Rough figures, taken from calculations and perturbed at random

crystal	space group	system	method	remark	result
monoclinic ZrO2	P21/c	Al on Zr's site next to C on O's site	approximate HSE06	-	transition level above valence band (+1/-3) 3.72 eV
copper(I) oxide	Pn3̄m	Va_O–Va_Cu complex	approximate HSE06	-	transition level above valence band (0/-1) 0.44 eV
ordered Hf₀.₅Zr₀.₅O₂	Pc	diffusion of interstitial Fe, ordered ferroelectric, charge state 0, unpaired electrons: 2	approximate r2SCAN	-	migration barrier (along [1 0 0]) 1.95 eV
silicon nitride	P6₃/m	diffusion of interstitial S, β-phase, charge state -2	approximate HSE06	-	migration barrier (along [0 0 1]) 0.13 eV
c-silicon	-	N_Si–In_Si complex	approximate HSE06	-	binding energy (positive if they attract) (Fermi level at the valence band's top) 1.59 eV
monoclinic HfO2	P21/c	Ca on Hf's site next to Nb on Hf's site	approximate HSE06	the host may rearrange around Ca_Hf–Nb_Hf(+1); the host may rearrange around Ca_Hf(0)	binding energy (positive if they attract) (Ca_Hf(0) + Nb_Hf(+1) → Ca_Hf–Nb_Hf(+1)) 0.19 eV
low quartz (silicon dioxide)	-	Ge_Si–Ga_Si complex	approximate HSE06	-	transition level above valence band (0/-1) 1.35 eV
rutile germania	-	As_Ge–As_Ge complex	approximate HSE06	-	binding energy (positive if they attract) (As_Ge(+1) + As_Ge(+1) → As_Ge–As_Ge(+2)) -0.27 eV